Estimated by a model fitted to DFT

Within estimated r2SCAN+rVV10, rhombohedral MoS2(0001) with an orthorhombic KCuO2(010) overlayer is found to have a work of separation of 0.2 J m⁻². cubic LaCd(110) with a rhombohedral Ti5Al2C3(0001) overlayer was studied in estimated r2SCAN+rVV10, where its work of separation equals 2.6 J m⁻². Fm-3m GeTe(110) on P4/nmm LaCuOSe(102) was studied in estimated r2SCAN+rVV10, where its work of separation equals 0.6 J m⁻². tetragonal Ba2ZnN2(110) with a hexagonal AuSn(10-10) overlayer was studied in estimated r2SCAN+rVV10 (remark: this method failed a lab check: work of separation), where its work of separation equals 1.2 J m⁻².